Neural-network predictions for known or invented materials (not simulated directly)

We ran ML-r²SCAN+rVV10 on amorphous Al52Si43B5 oxynitride with 42% N (remark: a learned potential made the glass) and found that its formation energy is -2.21 eV/atom.